Output of a DFT surrogate (not calculations)

Compound & Method & Energy per unit interface area [J/m²] \\
\hline
Ti4P3/BeTe (001) & ML-r2SCAN & 1.00 \\
TiNiGa/α-Ga2O3 (0001) & ML-r2SCAN & -0.73 \\
Ti2Ga/GaSb (100) & ML-r2SCAN & 0.73 \\
Hf3Si2/AlGaN2 (0001) & ML-r2SCAN & 0.11 \\
Eu/AlN (0001) & ML-r2SCAN & 1.10 \\
Mg/CdS (0001) & ML-r2SCAN & -1.83 \\
Yb/CdTe (001) & ML-r2SCAN & -2.86 \\
YGa6 on AlGaSb2(001) & ML-r2SCAN & 0.14 \\